Estimates for ideal, clean interfaces

the tetragonal TiAlN₂(110) [rock salt (100)]/hexagonal YCu₅(0001) interface was studied in ML-r2SCAN+rVV10, where its work of separation equals 1.8 J/m^2.

Within ML-r2SCAN+rVV10, the β′-NbRu(110)/trigonal Sc₂C(0001) interface is found to have a work of separation of 3.4 J/m^2.